monoclinic C₂H₂Cu₃I₂N₃(111) in P2/c, monoclinic (from the bulk band edges) was studied in ML-DFT-HSE06, where its E_vac − E_VBM equals 5.83 eV. monoclinic Y₄PuO₄Se₄(201̄) in C2/m, monoclinic (from the bulk band edges) was studied in ML-DFT-r2SCAN, where its E_vac − E_VBM equals 5.80 eV. The (130) surface of AgRh2F7 in Imma (from the bulk band edges) was studied in ML-DFT-HSE06, where its E_vac − E_VBM equals 7.75 eV. monoclinic Li₄CrNbO₆(201) in C2, monoclinic (from the bulk band edges) was studied in ML-DFT-HSE06, where its E_vac − E_VBM equals 6.08 eV.